- Ba2CrPt7P3 (I-4m2, tetragonal): ML-r²SCAN modulus of elasticity in shear 46.1 GPa
- monolayer BiOBr on Tl(0001): ML-r2SCAN+rVV10 with HSE06 band edges (remark: this method failed a lab check) n-type Schottky barrier -0.52 eV
- InxGa1−xAs (x = 0.8125)/AlxGa1−xSb (x = 0.4375) heterojunction, (001) orientation, at the in-plane lattice constant of AlAs: ML-HSE06 with spin–orbit coupling (remark: this method failed a lab check) conduction band discontinuity ΔEc (positive if higher in Al0.4375Ga0.5625Sb) 0.65 eV
- InAs/In0.8125Al0.1875As0.9375Sb0.0625 on In0.625Al0.375As(001): ML-HSE06 with spin–orbit coupling (remark: this method failed a lab check) valence band discontinuity ΔEv (positive if higher in InAs) 0.05 eV
- Au2NiSb (Pmc2_1, orthorhombic): ML-r²SCAN modulus of elasticity in shear 22.6 GPa
- La2CuTe4 (P2_1, monoclinic): ML-r²SCAN bulk modulus K 48.0 GPa
- S-Ga-Sb glass (16 at.% Ga and 8 at.% Sb, balance S): ML-r2SCAN with HSE06's shift (remark: a learned potential made the glass; this method failed a lab check) estimated E_Tauc 1.80 eV
- Ca2IrO4 (Pbca), (410) surface, from the bulk band edges: ML-r²SCAN E_vac − E_VBM 4.27 eV
- Hf5Si3 on Si(111), with segregated H: ML-r2SCAN with HSE06 band edges (remark: this method failed a lab check) n-type Schottky barrier 0.41 eV
- ZrSe2 (0001)/MgO (100) heterostructure: ML-r2SCAN+rVV10 with HSE06 band edges valence band discontinuity ΔEv (positive if higher in ZrSe2) 0.70 eV
- luzonite-type In0.25Ga0.75As, Mg substituting for In, in the growth that favours it most: ML-r2SCAN+rVV10 with HSE06 band edges (remark: further charges may be stable) E_form (EF at midgap) 0.40 eV
- K2MgU3O11 (R-3c, rhombohedral): ML-r2SCAN+U modulus of elasticity in shear 45.1 GPa
- Sr10Hf5WMo4O30 (C2/m, monoclinic): ML-r²SCAN E_form -3.14 eV per atom
- Ca2Sc4Ga3Cu11 (P2_1/m, monoclinic): ML-r²SCAN modulus of elasticity in shear 37.4 GPa
- CuRh on amorphous Al2O3: ML-r²SCAN (remark: a learned potential made the glass; this method failed a lab check) effective work function of the metal on the dielectric 4.48 eV
- VCoSi contact on ZnO (10-10): ML-r²SCAN γ_int 1.83 J m⁻²